Compound  Space group  System  Functional  Remark  Result
ZnSe1−xTex (x = 0.375)–In0.6875Al0.3125As0.125P0.875 heterointerface on In0.81Al0.19As(001)  -  -  ML-HSE06 + SOC  this method failed a lab check  conduction-band offset (In0.6875Al0.3125As0.125P0.875 minus ZnSe0.625Te0.375) -0.10 eV
cubic Ca2 Co1 O6 Ta1  Fm-3m, cubic  -  ML-r2SCAN+U  without LO-TO splitting  maximum zone-center phonon frequency (no LO-TO splitting) 909 cm⁻¹
amorphous Ge0.43As0.32Se0.25  -  -  ML-r2SCAN+rVV10  a learned potential made the glass  material density 4.90 g/cm^3
Fm-3m BaS(100) on F-43m DyNiSb(100)  -  -  ML-r2SCAN+rVV10 with HSE06 band edges  4f levels left out  valence-band offset (BaS minus DyNiSb) -2.82 eV
hexagonal W1 Y7  P-6m2, hexagonal  -  ML-DFT (PBEsol)  -  resistivity ρ at 300 K 125 uOhm cm
trigonal As2 Ca9 Se6  P-31m, trigonal  -  ML-DFT (r2SCAN)  -  clamped-ion permittivity ε∞ computed with the r2SCAN functional 5.75
tetragonal Ge2 Ni1 Sr1 Zn1  I-4m2, tetragonal  -  ML-DFT (r2SCAN)  -  bare plasma frequency ωpl 4.82 eV
triclinic C15H19CoO  P-1, triclinic  -  ML-DFT (r2SCAN)  -  clamped-ion permittivity ε∞ computed with the r2SCAN functional 3.01
rhombohedral Ag2 Eu3(10-14) slab  R-3, rhombohedral  -  ML-DFT (r2SCAN)  -  surface energy σ 0.63 J/m^2
Sn(100) on MgF2(110) (rutile structure)  -  -  ML-r2SCAN+rVV10 with HSE06 band edges  -  φBn 2.65 eV
monoclinic In2 O14 P4 Ra1  C2/c, monoclinic  -  ML-DFT (r2SCAN)  without LO-TO splitting  maximum zone-center phonon frequency (no LO-TO splitting) 1238 cm⁻¹
trigonal C2 Cl1 Ti3  P-3m1, trigonal  -  ML-DFT (r2SCAN)  -  B0 118 GPa
amorphous Mg44Si35Al21 oxide  -  -  ML-DFT (r2SCAN)  a learned potential made the glass  formation energy per atom -2.97 eV/atom
orthorhombic P4 Sr3  Fdd2, orthorhombic  O(P)  ML-r2SCAN+rVV10 with HSE06 band edges  further charges may be stable  charge-state transition level (+/0) referenced to the VBM 0.52 eV
Sn(100) on top of Sr-terminated SrZrO3(101) (orthorhombic perovskite structure)  -  -  ML-r2SCAN+rVV10 with HSE06 band edges  -  φBn 1.56 eV
monoclinic As1 Ge2 Mg2 P3(1 0 1) slab  C2, monoclinic  -  ML-DFT (r2SCAN)  -  surface energy σ 0.81 J/m^2